Estimated by a model fitted to DFT

wurtzite ZnO [P63mc], Cl_i defect paired with Mg occupying one Zn site at nearest-neighbour distance by ML-predicted HSE06 → binding energy (attraction positive) for Mg_Zn(0) + Cl_i(+1) → Mg_Zn–Cl_i(+1) 0.13 eV
rutile SnO2, F substituting for O directly beside substitutional Re on the Sn site by ML-estimated HSE06 → binding energy of the +2 complex -0.41 eV
AlN, Cd on interstitial sites [0], wurtzite by ML-estimated HSE06 → migration barrier 0.5 eV
In0.5Ga0.5As, with In and Ga in alternate (001) planes (the real alloy is mostly random), complex of substitutional Nb on the In sublattice and a V_As vacancy by ML-predicted HSE06 → fixed-charge binding energy for Nb_In(0) + v_As(+1) → Nb_In–v_As(+1) 0.33 eV
bulk hexagonal BN, Fe occupying one B site and Al substituting for B on neighbouring sites by surrogate HSE06 → binding energy of the neutral pair 0.22 eV
wurtzite GaN [P63mc], C on Ga's site next to interstitial vanadium (V, which isn't a vacancy) by ML-estimated HSE06 → binding energy (positive if they attract) (Fermi level at the conduction band's bottom) 2.49 eV
diamond-cubic Ge [Fd-3m], nearest-neighbour configuration of the Au_Ge substitutional defect and Zn at a site normally held by Ge by ML-HSE06 → complex binding energy, Au_Ge(0) + Zn_Ge(-2) → Au_Ge–Zn_Ge(-2) 0.56 eV
ceria (CeO2) [Fm-3m], F_O-N_i complex by estimated HSE06 → pair binding energy (F_O(+1) + N_i(+2) → F_O–N_i(+3)) -0.1 eV
zinc-blende InP, complex of the P monovacancy and the O-on-P substitution at nearest-neighbour separation by ML-estimated HSE06 (remark: shallow levels aren't counted) → transition level above valence band (+2/0) 0.74 eV
rutile GeO2, Zn on Ge's site next to interstitial Co by estimated HSE06 → complex binding energy with E_F at mid-gap 2.32 eV
α-Al2O3 [R-3c], N at a site normally held by O in the first coordination shell of substitutional Sc on the Al site by estimated HSE06 → energy released by the reaction N_O(+3) + Sc_Al(+1) → N_O–Sc_Al(+4) 0.53 eV
hafnon, HfSiO4, one Y atom in place of a host Si atom with a vacant O site as its nearest neighbour by ML-HSE06 → binding energy associated with Y_Si(-1) + v_O(+1) → Y_Si–v_O(0) 2.2 eV
anatase TiO2, complex of substitutional boron on the titanium sublattice and substitutional hafnium on the titanium sublattice by ML-predicted HSE06 (remark: shallow levels aren't counted) → 0/-1 level relative to the VBM 0.95 eV
m-HfO2, O in place of one Hf atom next to interstitial Cu by ML-HSE06 (remark: shallow levels aren't counted) → E(+1/0) − E_VBM 2.8 eV
bulk 2H-WS2, C on S's site next to P on W's site by estimated HSE06 → binding energy (Fermi level at the conduction band's bottom) -0.62 eV
α-quartz SiO2, Te_O-V_O pair by surrogate HSE06 (remark: shallow levels aren't counted) → thermodynamic +2/0 level above the valence band 2.83 eV
zinc-blende ZnSe, I in place of one Se atom paired with interstitial Mn by ML-predicted HSE06 → binding energy, neutral complex from neutral partners 0.55 eV
4H-SiC [P63mc], S at a site normally held by Si paired with P substituting for C at nearest-neighbour distance by ML-estimated HSE06 → binding energy (positive if they attract) (P_C(+1) + S_Si(0) → P_C–S_Si(+1)) 1.03 eV
bulk 2H-MoS2, single Zn atom replacing Mo with substitutional Se on the S site as its nearest neighbour by ML-estimated HSE06 → binding energy for Se_S(0) + Zn_Mo(-1) → Se_S–Zn_Mo(-1) 0.15 eV
rock-salt MgO, nearest-neighbor pair of a F_i interstitial and a Lu_Mg substitution by estimated HSE06 (remark: shallow levels aren't counted) → E(+1/0) − E_VBM 0.65 eV
LiTaO3, diffusing N interstitials carrying total charge -1, rhombohedral by ML-r2SCAN → activation energy for migration 0.94 eV
C [Fd-3m], B at a site normally held by C in the first coordination shell of the O interstitial by estimated HSE06 (remark: shallow levels aren't counted) → energy of the 0/-1 transition above the valence band top 1.14 eV
zinc-blende BAs, P substituting for As in the first coordination shell of Na occupying one B site by surrogate HSE06 → binding energy in the neutral charge state 0.84 eV
TiSi2 [Fddd], Zr substituting Si and migrating via a Si vacancy, C54 by ML-estimated r2SCAN → rate-limiting migration barrier 1.56 eV